Output of a DFT surrogate (not first-principles results)

1. Ag1 I1 Mn1 Se1 (No. 33): ML-DD-r2SCANH with spin-orbit coupling predicted energy band gap 3.06 eV
2. MgZnC8O8N12H20I4 (No. 2): ML-HSE06+D3 predicted energy band gap 4.45 eV
3. Ca1 La1 Li4 Sb1 Se1 Te2 (No. 156): ML-G0W0 with spin-orbit coupling predicted energy band gap 1.72 eV
4. Y6Sc8Al2In16Ni3 (R-3m): ML-HSE06 predicted energy band gap 0.00 eV
5. Rb3 S4 V1 (No. 121): ML-DD-RSH-CAM predicted energy band gap 3.92 eV
6. N3 Pd2 Ti4 (No. 164): ML-HSE06 predicted energy band gap 0.00 eV
7. Hf6GaPb (Fm-3m): ML-HSE06 predicted energy band gap 0.00 eV
8. Ag2 Bi7 Cu5 (No. 9): ML-HSE06 predicted energy band gap 0.00 eV